Surrogate-model predictions

## Nb<sub>2</sub>B<sub>3</sub>(010) [Cmcm]/Nb<sub>3</sub>B<sub>4</sub>(001) [Immm]
ML-r2SCAN+rVV10 results
interface separation energy: 6.77 J/m^2

## NdMg<sub>2</sub>(111) [Fd-3m]/Ho(0001) [P6<sub>3</sub>/mmc]
ML-r2SCAN+rVV10 results
interface separation energy: 2.42 J/m^2

## CuCrO<sub>2</sub>(1-102) [R-3m]/Sr<sub>2</sub>Nb<sub>2</sub>O<sub>7</sub>(010) [Cmc2<sub>1</sub>]
ML-r2SCAN+rVV10 results
interface separation energy: 0.96 J/m^2

## MgB<sub>2</sub>(10-11) [P6/mmm]/NbN(100) [Fm-3m]
ML-r2SCAN+rVV10 results
interface separation energy: 2.04 J/m^2

## W(111) [Im-3m]/Tm(10-10) [P6<sub>3</sub>/mmc]
ML-r2SCAN+rVV10 results
interface separation energy: 3.79 J/m^2

## Pd<sub>13</sub>Te<sub>3</sub>(100) [Fd-3m]/Ca<sub>4</sub>Al<sub>6</sub>O<sub>13</sub>(100) [I-43m]
ML-r2SCAN+rVV10 results
remark: this method failed a lab check: work of separation
interface separation energy: 1.18 J/m^2

## Pt<sub>3</sub>Si(11-1) [C2/m]/PdF<sub>4</sub>(010) [Fdd2]
ML-r2SCAN+rVV10 results
remark: this method failed a lab check: work of separation
interface separation energy: 3.39 J/m^2

## Ni<sub>2</sub>Si(101) [Pnma]/Cr(100) [Im-3m]
ML-r2SCAN+rVV10 results
interface separation energy: 3.76 J/m^2

## CoAsS(010) [Pca2<sub>1</sub>]/Sr<sub>3</sub>Ti<sub>2</sub>O<sub>7</sub>(001) [I4/mmm]
ML-r2SCAN+rVV10 results
interface separation energy: 0.69 J/m^2

## NbSe<sub>3</sub>(001) [P2<sub>1</sub>/m]/ScAl<sub>3</sub>(110) [Pm-3m]
ML-r2SCAN+rVV10 results
interface separation energy: 1.7 J/m^2

## I4/mcm W5Si3(100) on P6/mmm ThNi2(0001)
ML-r2SCAN+rVV10 results
interface separation energy: 4.39 J/m^2

## Na(100) [Im-3m]/LuNiSb(110) [F-43m]
ML-r2SCAN+rVV10 results
remark: this method failed a lab check: work of separation
interface separation energy: 1 J/m^2

## BaF<sub>2</sub>(111) [Fm-3m]/ZnS(100) [F-43m]
ML-r2SCAN+rVV10 results
interface separation energy: 0.7 J/m^2

## Nb<sub>3</sub>Ge(100) [Pm-3n]/ThO<sub>2</sub>(111) [Fm-3m]
ML-r2SCAN+rVV10 results
remark: this method failed a lab check: work of separation
interface separation energy: 1.38 J/m^2

## NbAs(101) [I4<sub>1</sub>md]/Sr<sub>2</sub>PdO<sub>3</sub>(001) [Immm]
ML-r2SCAN+rVV10 results
remark: this method failed a lab check: work of separation
interface separation energy: 0.78 J/m^2

## Cmcm Nb2B3(010) on Cmce Ga(111)
ML-r2SCAN+rVV10 results
interface separation energy: 3.28 J/m^2

## NdS<sub>2</sub>(100) [P2<sub>1</sub>/c]/La<sub>2</sub>O<sub>2</sub>Se(01-11) [P-3m1]
ML-r2SCAN+rVV10 results
interface separation energy: 1.12 J/m^2

## Pd<sub>3</sub>Te<sub>2</sub>(021) [Cmcm]/Bi(01-12) [R-3m]
ML-r2SCAN+rVV10 results
interface separation energy: 1.29 J/m^2

## NbSe<sub>2</sub>(0001) [P6<sub>3</sub>/mmc]/TiAl<sub>3</sub>(001) [I4/mmm]
ML-r2SCAN+rVV10 results
interface separation energy: 2 J/m^2

## F-43m LiAlGe(110) on Pm-3m K3OI(110)
ML-r2SCAN+rVV10 results
interface separation energy: 0.48 J/m^2

## Zr<sub>5</sub>Ge<sub>3</sub>(10-10) [P6<sub>3</sub>/mcm]/Mo<sub>2</sub>N(100) [I4<sub>1</sub>/amd]
ML-r2SCAN+rVV10 results
interface separation energy: 3.68 J/m^2

## Mo<sub>5</sub>Ge<sub>3</sub>(110) [I4/mcm]/AlAsO<sub>4</sub>(10-12) [P3<sub>1</sub>21]
ML-r2SCAN+rVV10 results
remark: this method failed a lab check: work of separation
interface separation energy: 2.94 J/m^2

## NaHoS<sub>2</sub>(10-14) [R-3m]/YScO<sub>3</sub>(001) [Pnma]
ML-r2SCAN+rVV10 results
interface separation energy: 1.06 J/m^2

## TiH<sub>2</sub>(112) [I4/mmm]/Ta(110) [Im-3m]
ML-r2SCAN+rVV10 results
interface separation energy: 3.15 J/m^2

## Fm-3m ScSb(100) on I4/mmm Ca2ZnN2(001)
ML-r2SCAN+rVV10 results
remark: this method failed a lab check: work of separation
interface separation energy: 0.72 J/m^2

## Pm-3m SrHg(110) on Cc Cu2GeSe3(010)
ML-r2SCAN+rVV10 results
remark: this method failed a lab check: work of separation
interface separation energy: 1.83 J/m^2

## TlSbTe<sub>2</sub>(10-14) [R-3m]/GaSe(0001) [P6<sub>3</sub>/mmc]
ML-r2SCAN+rVV10 results
interface separation energy: 0.27 J/m^2

## MgSe<sub>2</sub>(100) [Pa-3]/Ca<sub>4</sub>P<sub>2</sub>O(001) [I4/mmm]
ML-r2SCAN+rVV10 results
interface separation energy: 1.67 J/m^2

## Sc<sub>3</sub>InN(110) [Pm-3m]/PdSb<sub>2</sub>(110) [Pa-3]
ML-r2SCAN+rVV10 results
interface separation energy: 2.88 J/m^2

## Pnma SrRuO3(100) on Fm-3m PtIn2(110)
ML-r2SCAN+rVV10 results
interface separation energy: 1.53 J/m^2

## Y<sub>5</sub>Ge<sub>3</sub>(10-10) [P6<sub>3</sub>/mcm]/Y<sub>5</sub>Si<sub>3</sub>(10-10) [P6<sub>3</sub>/mcm]
ML-r2SCAN+rVV10 results
interface separation energy: 3.18 J/m^2

## TaN(10-10) [P-62m]/Mg<sub>3</sub>Nb<sub>6</sub>O<sub>11</sub>(0001) [P-3m1]
ML-r2SCAN+rVV10 results
remark: this method failed a lab check: work of separation
interface separation energy: 2.83 J/m^2